Predictions of a model fitted to DFT for possibly hypothetical materials (not calculations).

MgCdSeTe (11-20) surface [P3m1] by ML-r2SCAN meta-GGA → ionization energy 5.82 eV
zirconium(IV) nitride (001) surface [Cmcm] by ML-r2SCAN meta-GGA → ionization energy 5.50 eV
NaLiCuP (010) surface [Pmn2$_1$] by ML-r2SCAN meta-GGA → ionization energy 2.20 eV
potassium hexafluoroplumbate (0001) surface [P-3m1] by ML-r2SCAN meta-GGA → ionization energy 8.86 eV